Task: estimate the ML model of a dielectric-dependent hybrid + SOC result for AgNbO3/BiGaO3 on PrScO3(001) (remark: this method failed a lab check).
Answer: hole barrier from the first layer into the second 0.0 eV

Task: estimate the ML model of a dielectric-dependent hybrid + SOC result for SrZr0.5Ti0.5O3/BiYO3 on Sr0.5Pb0.5Zr0.5Sn0.5O3(001) (remark: this method failed a lab check).
Answer: hole barrier from the first layer into the second -1.1 eV

Task: estimate the ML model of a dielectric-dependent hybrid + SOC result for a β-AlIn₀.₂₅Ga₀.₇₅O₃/β-AlIn₀.₅Ga₀.₅O₃ heterostructure grown on β-Ga₂O₃(001) (remark: this method failed a lab check).
Answer: hole barrier from the first layer into the second -0.2 eV

Q: What does an ML model of a dielectric-dependent hybrid + SOC give for β-Al0.25In0.5Ga1.25O3/β-Al0.75In0.5Ga0.75O3 on β-Al0.5Ga1.5O3(010) (remark: this method failed a lab check)?
A: The hole barrier from the first layer into the second is 0.1 eV.

Q: What does an ML model of a dielectric-dependent hybrid + SOC give for KTaO3/Ba0.5Ca0.5TiO3 on BaTiO3(001) (remark: this method failed a lab check)?
A: The hole barrier from the first layer into the second is -0.3 eV.

Task: estimate the ML model of a dielectric-dependent hybrid + SOC result for a SrHfO₃/BaSnO₃ heterostructure grown on LaScO₃(001) (remark: this method failed a lab check).
Answer: hole barrier from the first layer into the second 0.1 eV

Q: What does an ML model of a dielectric-dependent hybrid + SOC give for a La₀.₅Bi₀.₅Al₀.₂₅Sc₀.₇₅O₃/KNbO₃ heterostructure grown on Ba₀.₅Sr₀.₅ZrO₃(001) (remark: this method failed a lab check)?
A: The hole barrier from the first layer into the second is 0.3 eV.

Task: estimate the ML model of a dielectric-dependent hybrid + SOC result for a Ca₀.₅Pb₀.₅GeO₃/KTaO₃ heterostructure grown on KSbO₃(001) (remark: this method failed a lab check).
Answer: hole barrier from the first layer into the second 1.1 eV

Task: estimate the ML model of a dielectric-dependent hybrid + SOC result for LaScO3/SrSnO3 on KNbO3(001) (remark: this method failed a lab check).
Answer: hole barrier from the first layer into the second 0.7 eV

Q: What does an ML model of a dielectric-dependent hybrid + SOC give for a β-Ga₂O₃/β-Al₁.₂₅In₀.₅Ga₀.₂₅O₃ heterostructure grown on β-Al₀.₅In₀.₅GaO₃(001) (remark: this method failed a lab check)?
A: The hole barrier from the first layer into the second is 0.2 eV.

Q: What does an ML model of a dielectric-dependent hybrid + SOC give for a LaScO₃/CaSnO₃ heterostructure grown on SrZrO₃(001) (remark: this method failed a lab check)?
A: The hole barrier from the first layer into the second is 0.7 eV.

Q: What does an ML model of a dielectric-dependent hybrid + SOC give for a Ca₀.₅Pb₀.₅Zr₀.₂₅Hf₀.₇₅O₃/SrHf₀.₇₅Sn₀.₂₅O₃ heterostructure grown on LaScO₃(001) (remark: this method failed a lab check)?
A: The hole barrier from the first layer into the second is 1.6 eV.

Task: estimate the ML model of a dielectric-dependent hybrid + SOC result for a K₀.₅Ag₀.₅NbO₃/BaHf₀.₇₅Sn₀.₂₅O₃ heterostructure grown on Ba₀.₅Pb₀.₅Sn₀.₅Ti₀.₅O₃(001) (remark: this method failed a lab check).
Answer: hole barrier from the first layer into the second 0.7 eV

Q: What does an ML model of a dielectric-dependent hybrid + SOC give for a Ca₀.₅Pb₀.₅Zr₀.₂₅Ti₀.₇₅O₃/PbZrO₃ heterostructure grown on PbTiO₃(001) (remark: this method failed a lab check)?
A: The hole barrier from the first layer into the second is 0.3 eV.

Q: What does an ML model of a dielectric-dependent hybrid + SOC give for an AgTaO₃/YLuO₃ heterostructure grown on BaTiO₃(001) (remark: this method failed a lab check)?
A: The hole barrier from the first layer into the second is 0.2 eV.

Q: What does an ML model of a dielectric-dependent hybrid + SOC give for a KTa₀.₅Nb₀.₅O₃/Ba₀.₅Sr₀.₅Hf₀.₅Ge₀.₅O₃ heterostructure grown on Ba₀.₅Ca₀.₅Sn₀.₇₅Ti₀.₂₅O₃(001) (remark: this method failed a lab check)?
A: The hole barrier from the first layer into the second is 0.3 eV.

Task: estimate the ML model of a dielectric-dependent hybrid + SOC result for a KTa₀.₅Sb₀.₅O₃/Ba₀.₅Sr₀.₅TiO₃ heterostructure grown on AgNbO₃(001) (remark: this method failed a lab check).
Answer: hole barrier from the first layer into the second -0.9 eV

Task: estimate the ML model of a dielectric-dependent hybrid + SOC result for a Sr₀.₅Ca₀.₅Zr₀.₂₅Ti₀.₇₅O₃/LaScO₃ heterostructure grown on KTaO₃(001) (remark: this method failed a lab check).
Answer: hole barrier from the first layer into the second 0.0 eV

Q: What does an ML model of a dielectric-dependent hybrid + SOC give for a LaLuO₃/SrHfO₃ heterostructure grown on SrSnO₃(001) (remark: this method failed a lab check)?
A: The hole barrier from the first layer into the second is 0.9 eV.

Q: What does an ML model of a dielectric-dependent hybrid + SOC give for BaSnO3/Ba0.5Pb0.5HfO3 on PbHfO3(001) (remark: this method failed a lab check)?
A: The hole barrier from the first layer into the second is -1.0 eV.

Task: estimate the ML model of a dielectric-dependent hybrid + SOC result for a β-Al₀.₂₅In₀.₂₅Ga₁.₅O₃/β-(Al₀.₆₂₅Ga₀.₃₇₅)₂O₃ heterostructure grown on β-Al₀.₅Ga₁.₅O₃(001) (remark: this method failed a lab check).
Answer: hole barrier from the first layer into the second 0.2 eV

Task: estimate the ML model of a dielectric-dependent hybrid + SOC result for a β-(In₀.₂₅Ga₀.₇₅)₂O₃/β-(Al₀.₃₇₅Ga₀.₆₂₅)₂O₃ heterostructure grown on β-Al₁.₂₅In₀.₅Ga₀.₂₅O₃(010) (remark: this method failed a lab check).
Answer: hole barrier from the first layer into the second 0.0 eV

Q: What does an ML model of a dielectric-dependent hybrid + SOC give for a BiAl₀.₇₅Ga₀.₂₅O₃/K₀.₅Ag₀.₅NbO₃ heterostructure grown on LaGaO₃(001) (remark: this method failed a lab check)?
A: The hole barrier from the first layer into the second is 0.2 eV.

Task: estimate the ML model of a dielectric-dependent hybrid + SOC result for a La₀.₅Bi₀.₅Sc₀.₅In₀.₅O₃/PbTiO₃ heterostructure grown on K₀.₅Ag₀.₅NbO₃(001) (remark: this method failed a lab check).
Answer: hole barrier from the first layer into the second -0.3 eV